These calculated values have been blurred a little, so none is exact

approximate HSE06 gives a complex of F substituting for O and a Hf vacancy in Hf0.5Zr0.5O2 in hafnia's polar orthorhombic form, with Hf and Zr in alternate (001) planes (remark: the host may rearrange around F_O–v_Hf(0); F_O–v_Hf can rearrange into a lower defect; v_Hf(0) can rearrange into a lower defect; the host may rearrange around v_Hf(0); v_Hf can rearrange into a lower defect) a E_B (neutral) of 4.29 eV.
approximate HSE06 gives a single N interstitial as a nearest neighbour of the As_N substitutional defect in wurtzite GaN a binding energy of the pair in charge state 0 of -0.25 eV.
approximate HSE06 gives one Y atom in place of a host Hf atom with substitutional Mg on the Hf site as its nearest neighbour in monoclinic HfO2 a E_B (neutral) of 0.46 eV.
approximate HSE06 predicts that Cl on the S site paired with substitutional Cl on the S sublattice in bulk 2H-MoS2 has a binding energy for Cl_S(0) + Cl_S(+1) → Cl_S–Cl_S(+1) of -0.11 eV.
approximate HSE06 predicts that the nearest-neighbour pair of substitutional Na on the Sn site and the Ga_Sn substitutional defect in α-SnO has a stabilization energy of the pair in Ga_Sn(-1) + Na_Sn(-1) → Ga_Sn–Na_Sn(-2) of -0.51 eV.
approximate HSE06 gives a nearest-neighbor pair of a C_O substitution and C replacing an O atom in α-Al2O3 (remark: a level of C_O–C_O may be missing) a binding energy (attraction positive) for C_O(0) + C_O(+1) → C_O–C_O(+1) of 5.18 eV.
approximate HSE06 predicts that substitutional Ga on the Zn site in the first coordination shell of Mg substituting for Zn in InGaZnO4 (P2/m) (an ordered alloy) has a binding energy (Fermi level at the conduction band's bottom) of 0.04 eV.
approximate HSE06 gives Mg on Al's site next to a vacancy of N in wurtzite AlN a binding energy for E_F pinned at the conduction band's bottom of -0.37 eV.
approximate HSE06 gives the O vacancy paired with interstitial H in hexagonal La2O3 a pair binding energy at total charge +3 of -0.64 eV.
approximate HSE06 gives Al replacing a Si atom paired with C substituting for O in α-quartz SiO2 (remark: Al_Si–C_O(-1) is lower with its parts further apart) an association energy for Al_Si(-1) + C_O(0) → Al_Si–C_O(-1) of -0.35 eV.
approximate HSE06 gives the nearest-neighbour pair of an extra O atom between lattice sites and Ti substituting for Ga in β-Ga2O3 a neutral complex dissociation energy of 1.24 eV.
approximate HSE06 gives a complex of an aluminum atom occupying a silicon site and a hydrogen interstitial in ZrSiO4 (I41/amd) a charge-conserving binding energy for Al_Si(0) + H_i(+1) → Al_Si–H_i(+1) of 0.24 eV.